{"compound": "V", "space_group": "Im-3m", "system": "dilute Pd solute", "method": "ML-r²SCAN", "solution energy relative to the elemental solute [eV]": -1.01}
{"compound": "tetragonal Ca3MgAg4", "space_group": "P4/mmm", "method": "ML-r²SCAN", "bare plasma frequency ωpl [eV]": 5.84}
{"compound": "Nb8Cr", "space_group": "I4/mmm", "system": "(116) surface", "method": "ML-r²SCAN", "ΔE_H* (r2SCAN) [eV]": -1.02}
{"compound": "Ge30Si24Se46 glass", "method": "ML-r²SCAN with HSE06's shift", "remark": "a learned potential made the glass; this method failed a lab check", "predicted Tauc band gap [eV]": 1.15}
{"compound": "HfO2 with a Tc3Ru overlayer", "method": "ML-r²SCAN", "remark": "a learned potential made the glass; this method failed a lab check", "effective workfunction Φ_eff [eV]": 4.14}
{"compound": "orthorhombic Sm6N3Se4Cl", "space_group": "Pnma", "method": "ML-r²SCAN", "electron effective mass m* [m0]": 1.25}
{"compound": "rhombohedral BaTiO3 (11-20) deposited on LuPO4 (110)", "method": "ML-r²SCAN+rVV10 with HSE06 band edges", "VBM of BaTiO3 relative to LuPO4 [eV]": 0.62}
{"compound": "orthorhombic yttrium manganate", "space_group": "Pnma", "method": "ML-r²SCAN+U", "remark": "without LO-TO splitting", "maximum zone-center phonon frequency (no LO-TO splitting) [cm⁻¹]": 617}